Estimates for ideal, clean interfaces

{"compound": "film of La(111) on Ga2O3(11−20) (corundum structure)", "method": "ML-estimated r2SCAN+rVV10", "remark": "this method failed a lab check: a work of adhesion's change between two substrates", "work of interfacial separation per unit area [J/m²]": 3.21}
{"compound": "rhombohedral PdCoO2(0001) grown on HfO2(011) (Pbca)", "method": "ML-estimated r2SCAN+rVV10", "remark": "this method failed a lab check: work of separation", "interface separation energy [J/m²]": 2.3}
{"compound": "L12-ordered CuAu3(111) grown on TaN(10-11) (P-6m2)", "method": "ML-estimated r2SCAN+rVV10", "interface separation energy [J/m²]": 3.61}
{"compound": "Im-3m Cr(111) on F-43m BeSe(110)", "method": "ML-estimated r2SCAN+rVV10", "remark": "this method failed a lab check: work of separation", "interface separation energy [J/m²]": 1.25}
{"compound": "Cmcm SrSn(001) on F-43m GaSb(100)", "method": "ML-estimated r2SCAN+rVV10", "remark": "this method failed a lab check: work of separation", "interface separation energy [J/m²]": 1.09}
{"compound": "film of Pb(111) on LaB6(111) (calcium hexaboride structure)", "method": "ML-estimated r2SCAN+rVV10", "remark": "this method has passed no lab check, and failed one on pairs that react", "work of interfacial separation per unit area [J/m²]": 0.81}
{"compound": "film of Ni(001) on Mo-terminated Mo3Si(110) (A15 structure)", "method": "ML-estimated r2SCAN+rVV10", "remark": "this method has passed no lab check, and failed one on pairs that react", "work of interfacial separation per unit area [J/m²]": 4.85}
{"compound": "TiAl3-type NbGa3(001) grown on cubic HoTl(110)", "method": "ML-estimated r2SCAN+rVV10", "interface separation energy [J/m²]": 2.41}
{"compound": "film of Y(0001) on Li3PO4(010) (lithiophosphate structure)", "method": "ML-estimated r2SCAN+rVV10", "remark": "this method failed a lab check: a work of adhesion's change between two substrates", "work of interfacial separation per unit area [J/m²]": 0.78}
{"compound": "Pna21 ZnCl2(100) on Cmcm CaPtO3(010)", "method": "ML-estimated r2SCAN+rVV10", "interface separation energy [J/m²]": 2.26}
{"compound": "cubic Mo3Ge(111) grown on A15 W(111)", "method": "ML-estimated r2SCAN+rVV10", "interface separation energy [J/m²]": 6.15}
{"compound": "B2 TmTl(110) grown on TiSi2(021) (Cmcm)", "method": "ML-estimated r2SCAN+rVV10", "interface separation energy [J/m²]": 2.23}
{"compound": "cubic VN(100) grown on tetragonal Pb2ZrTiO6(110) [perovskite (100)]", "method": "ML-estimated r2SCAN+rVV10", "remark": "this method failed a lab check: work of separation", "interface separation energy [J/m²]": 2.42}
{"compound": "orthorhombic TiSi(001) grown on hexagonal NbB2(0001)", "method": "ML-estimated r2SCAN+rVV10", "interface separation energy [J/m²]": 4.22}
{"compound": "CsCl-type HoRh(111) grown on matlockite-type NdOCl(001)", "method": "ML-estimated r2SCAN+rVV10", "remark": "this method failed a lab check: work of separation", "interface separation energy [J/m²]": 0.77}
{"compound": "Cmmm Ta5B6(010) on Fm-3m Ag(110)", "method": "ML-estimated r2SCAN+rVV10", "interface separation energy [J/m²]": 2.3}
{"compound": "Pm-3m CoAl(111) on Fm-3m CaF2(111)", "method": "ML-estimated r2SCAN+rVV10", "remark": "this method failed a lab check: work of separation", "interface separation energy [J/m²]": 1.19}
{"compound": "P4/mmm Ba2Nb5O9(001) on Fm-3m SrS(100)", "method": "ML-estimated r2SCAN+rVV10", "remark": "this method failed a lab check: work of separation", "interface separation energy [J/m²]": 1.81}
{"compound": "orthorhombic Ag3Sn(100) grown on cubic Li2Te(111)", "method": "ML-estimated r2SCAN+rVV10", "remark": "this method failed a lab check: work of separation", "interface separation energy [J/m²]": 0.48}
{"compound": "cubic Ir(110) grown on cubic SrPd2(111)", "method": "ML-estimated r2SCAN+rVV10", "interface separation energy [J/m²]": 3.01}
{"compound": "full-Heusler Co2MnSn(111) grown on rhombohedral KNdS2(0001)", "method": "ML-estimated r2SCAN+rVV10", "remark": "this method failed a lab check: work of separation", "interface separation energy [J/m²]": 0.56}
{"compound": "Fm-3m NiSi2(110) on Fdd2 Ag2O3(010)", "method": "ML-estimated r2SCAN+rVV10", "remark": "this method failed a lab check: work of separation", "interface separation energy [J/m²]": 6.65}
{"compound": "α-Li2O(111) grown on cubic ZnTe(111)B", "method": "ML-estimated r2SCAN+rVV10", "interface separation energy [J/m²]": 0.46}
{"compound": "F-43m ZnS(100) on P-4m2 Ga2AsP(100) [zincblende (110)]", "method": "ML-estimated r2SCAN+rVV10", "interface separation energy [J/m²]": 0.66}
{"compound": "cubic SrS(100) grown on B3 AlSb(100)", "method": "ML-estimated r2SCAN+rVV10", "interface separation energy [J/m²]": 0.8}
{"compound": "tetragonal SnO2(110) grown on zinc-blende AgI(100)", "method": "ML-estimated r2SCAN+rVV10", "interface separation energy [J/m²]": 0.85}
{"compound": "cubic La(111) grown on cubic ZrO2(111)", "method": "ML-estimated r2SCAN+rVV10", "remark": "this method failed a lab check: work of separation", "interface separation energy [J/m²]": 1.72}
{"compound": "cubic Sr3SnO(100) grown on SiO2(001) (P41212)", "method": "ML-estimated r2SCAN+rVV10", "remark": "this method failed a lab check: work of separation", "interface separation energy [J/m²]": 2.9}
{"compound": "cubic Cu3TaS4(110) grown on orthorhombic GdScO3(100)", "method": "ML-estimated r2SCAN+rVV10", "interface separation energy [J/m²]": 1.11}
{"compound": "Fm-3m Cu(100) on P-62m Pd2Ge(11-21)", "method": "ML-estimated r2SCAN+rVV10", "interface separation energy [J/m²]": 2.97}
{"compound": "rock-salt NbN(100) grown on tetragonal BiOCl(001)", "method": "ML-estimated r2SCAN+rVV10", "remark": "this method failed a lab check: work of separation", "interface separation energy [J/m²]": 0.61}
{"compound": "tetragonal Ti4O5(101) grown on MAX-phase Zr2InN(10-10)", "method": "ML-estimated r2SCAN+rVV10", "interface separation energy [J/m²]": 1.94}